formula & symmetry & functional & effective mass of electrons [m₀] \\
\hline
Na4BaB2N4 & C2/c & ML-r²SCAN & 0.5 \\
FrHgGeBi2 & P-1 & ML-r2SCAN+rVV10 & 0.3 \\
Cs$_2$Tl$_3$F$_5$ & C2/m & ML-r²SCAN & 0.7 \\
CaHgZn$_2$S$_4$ & I-42m & ML-r2SCAN, without spin-orbit coupling, over all directions & 0.24 \\
Sr$_2$HoSbO$_6$ & C2/c & ML-r²SCAN & 0.5 \\
VO(AsO$_4$) & C2/c & ML-r2SCAN+U & 2.7 \\
PbAgMgF6 & C2/m & ML-r²SCAN & 10 \\
C$_{10}$H$_{10}$GeN$_4$O$_{10}$ & P-1 & ML-r2SCAN+rVV10 & 8 \\
ZnAuF$_3$ & Pmmm & ML-r²SCAN & 0.5 \\
C$_{13}$H$_{10}$Br$_2$FNO & P-1 & ML-r2SCAN+rVV10 & 6 \\
Ba$_3$Co(CN)$_3$ & P-6c2 & ML-r²SCAN & 0.8 \\
AmI$_3$Cl$_4$F$_4$ & P4/nmm & ML-r2SCAN+rVV10 & 4 \\
Ga2PdPt4S8 & I-4m2 & ML-r2SCAN, without spin-orbit coupling, over all directions & 0.7 \\
CsLiThO3 & Cmcm & ML-r2SCAN+rVV10 & 0.7 \\
Sr3Mg3Sn8As2P14 & R3 & ML-r²SCAN & 0.4 \\
NaLa(NH2)4 & Cc & ML-r2SCAN, without spin-orbit coupling & 0.5 \\
Bi$_2$TeO$_6$ & P2$_1$/c & ML-r²SCAN & 1.5 \\
NaPO$_3$NH$_3$ & R-3 & ML-r2SCAN+rVV10 & 0.5 \\
PO$_2$(OH) & Fdd2 & ML-r²SCAN & 0.5 \\
Ca$_3$Te$_2$Se & P-1 & ML-r2SCAN+rVV10 & 0.4 \\
DyAgSe$_2$ & I4$_1$md & ML-r²SCAN & 0.25 \\
PmTaBr$_8$ & P-1 & ML-r2SCAN+rVV10 & 2.8 \\
TbPm$_2$BiCl$_{12}$ & P-1 & ML-r2SCAN+rVV10 & 3 \\
Rb2AuBr5 & I4mm & ML-r2SCAN+rVV10 & 1.0 \\